Surrogate-model predictions for materials that may not exist

compound	symmetry	theory	resistivity ρ at 300 K [μΩ cm]
ZrNb3C4	Cmmm	ML-DFT-PBEsol	20.8